Throughout this document, values are a machine-learned model's estimates of what the named functional would produce, not calculations or measurements. Some random noise has been added.

When CoAl(110) in contact with TaN(10-10) (tungsten carbide structure) across an interface containing 2.6e14 atoms/cm² of S (remark: this method has passed no lab check, and failed one on pairs that react) is treated with ML-predicted r2SCAN+rVV10, the interfacial work of separation is about 0.3 J/m2.
When Te on the Si sublattice at the interface that Si(110) forms with NiGe (MnP type) (remark: an idealized interface) is treated with ML-predicted r2SCAN, the bulk-to-interface segregation energy is -2.2 eV.
The segregation energy (energy change on moving the dopant from inside the semiconductor to its most stable interface site) that ML-predicted r2SCAN assigns to the Gd5Si3/Si(111) interface with Mg on a host lattice site (remark: an idealized interface) is -2.2 eV.
The predicted binding energy (neutral pair relative to its separate neutral parts, positive if bound) for the Hf-on-Zr substitution and N substituting for O side by side in ZrO2, using ML-predicted HSE06, is 0.2 eV.
The ML-predicted r2SCAN prediction for the relaxed work of adhesion of Au(001) on CuAl2-type Ta2B(101) with 12.2 atoms/nm² of N where the two meet (remark: not checked against measurements) is 0.7 J/m².
Within the ML-predicted HSE06 approximation, the binding energy (neutral pair relative to its separate neutral parts, positive if bound) for S occupying one O site directly beside a single Pd atom replacing Sn in SnO2 (P42/mnm) takes the value 1.2 eV.
Entry for an interface between LaSn3 and Si(001) containing an interstitial Ti atom (remark: an idealized interface): ML-predicted r2SCAN segregation energy (energy change on moving the dopant from inside the semiconductor to its most stable interface site) = -1.6 eV.
At the ML-predicted r2SCAN level, the segregation energy for Sn occupying one Ge site at the interface of Ge(001) with an overlayer of Ni2Ge (Co2Si type) (remark: an idealized interface) is -0.1 eV.
In this work, the pair binding energy (energy of the isolated neutral defects minus that of the neutral pair) for interstitial Mn directly beside N occupying one O site in rutile GeO2 at the ML-predicted HSE06 level is 3.4 eV.
The ML-predicted HSE06 result for the pair dissociation energy (energy needed to split the neutral pair into isolated neutral defects) of the nearest-neighbour configuration of the Ta_i defect and substitutional C on the Hf site in Hf0.5Zr0.5O2 in hafnia's polar orthorhombic form, with Hf and Zr in alternate (001) planes is about 4.9 eV.
Next is Cl at an interstitial site trapped by a vacancy decorated with one Zn on adjacent substitutional sites in Si (Fd-3m) (remark: all defects neutral), where ML-predicted HSE06 puts the interstitial trapping energy at about 4.5 eV.
ML-predicted r2SCAN interface segregation energy (lowest-energy interface site minus semiconductor bulk site) for an interstitial H atom at the Si(001) face beneath a layer of amorphous Lu0.8Ti0.2O1.6 (remark: an idealized interface; a learned potential made the glass): -1.1 eV.
Next is a layer of Rh(001) on a substrate of corundum-type Ga2O3(11-20) with a sheet density of 1.4e15 C atoms per cm² sandwiched between them (remark: not checked against measurements), where ML-predicted r2SCAN puts the relaxed separation work (lower of the values for leaving the impurity on the film or on the substrate) at about 0.6 J/m².
For the Cu(111)/Sc-ended ScB2(0001) (aluminium diboride structure) stack with Cr at a coverage of 1/4 ML between the layers (remark: this method has passed no lab check, and failed one on pairs that react), ML-predicted r2SCAN+rVV10 gives the separation energy per unit area (after relaxation, impurity kept on the side that minimizes the energy) as 3.23 J/m².
When an added Ti atom on top of the layer adjacent to an empty Te lattice site in monolayer MoTe2 is treated with ML-predicted HSE06, the neutral-pair binding energy (positive when the pair is more stable than its separate neutral parts) is 1.57 eV.
